Estimated by a model fitted to DFT

With surrogate r²SCAN+rVV10, we obtain for hexagonal ZnS(0001)A/CaF2(111) a work of interfacial separation of 0.32 J/m2.
With surrogate r²SCAN+rVV10, we obtain for Ir(100)/Hf(0001) a work of interfacial separation of 7.04 J/m2.